# Values estimated by a neural network for known or invented materials (not first-principles results)

[ML-r2SCAN+rVV10] KMgF3(110) (cubic perovskite type) covered by Ni(001) (remark: this method failed a lab check): ideal work of separation (W_sep) = 0.73 J m-2
[ML-r2SCAN+rVV10] HfC(110) (rock salt type) covered by Ir(111) (remark: this method failed a lab check): ideal work of separation (W_sep) = 5.10 J m-2